Estimates, from a fitted model

For each compound: ML-estimated effective electron mass [m_e]; ML-estimated Debye temperature [K]
Eu2GeTeO4 1.4, 290
InGaBaS4 0.38, 240
Sn2Zn2Na3P5 0.31, 290
GeMgP2 0.37, 400
Li6SrCl2O11 0.74, 450
Cd2Si 0.15, 270
Ba0.99La0.01SnO3 0.22, 520